Compound  Symmetry  Theory  Estimated band gap [eV]
tetragonal GdAsO4  I41/a, no. 88  ML-hybrid DFT (HSE06)  6.23
hexagonal Bi2Se2S  P63mc, no. 186  ML-hybrid DFT (HSE06)  1.00
tetragonal C18H18N2O  P42/mcm, no. 132  ML-hybrid DFT (HSE06)  3.88
orthorhombic Ga4ZnC2  Cmcm, no. 63  ML-hybrid DFT (HSE06)  0.00
orthorhombic ZnGa2As2  Ibam, no. 72  ML-hybrid DFT (HSE06)  0.14
orthorhombic Cs2BiYS4  Pmma, no. 51  ML-hybrid DFT (HSE06)  2.50
trigonal CaScIO6  P-31c, no. 163  ML-GW (G₀W₀@r2SCAN)  5.68
triclinic Ac3BiO6  P-1, no. 2  ML-hybrid DFT (HSE06)  3.83